These calculated values have been blurred a little, so none is exact

At the approximate HSE06 level, the As_Si-C_i complex in 4H-SiC (P63mc) shows a +2/+1 level, VBM-referenced of 0.56 eV.

At the approximate HSE06 level, the C_Al-Mg_Al pair in α-Al2O3 shows a +2/+1 level, VBM-referenced of 0.68 eV.

According to approximate HSE06, the 1NN complex of Mn on the Ga sublattice with Sn substituting for Ga in wurtzite GaN (P63mc) has a location of ε(+1/0) above the valence band edge of 1.1 eV.

At the approximate HSE06 level, a nearest-neighbor pair of the O vacancy and substitutional C on the O sublattice in baddeleyite-type HfO2 shows an energy of the +4/0 transition above the valence band top of 2.5 eV.

According to approximate HSE06, Zr on Al's site next to a vacancy of Al in wurtzite AlN has a +1/0 level relative to the VBM of 0.94 eV.

At the approximate HSE06 level, the first-neighbour pair formed by substitutional La on the Hf site and a vacancy left by a missing O atom in HfZrO4 (Pc) (an ordered alloy) shows a E(+2/+1) − E_VBM of 0.44 eV.

According to approximate HSE06, a H_i interstitial next to an O interstitial in monoclinic ZrO2 has a ε(+2/+1) above the valence band maximum of 0.81 eV.

At the approximate HSE06 level, an extra H atom between lattice sites adjacent to N occupying one O site in β-Ga2O3 shows a +3/+2 ionization level above the VBM of 1.09 eV.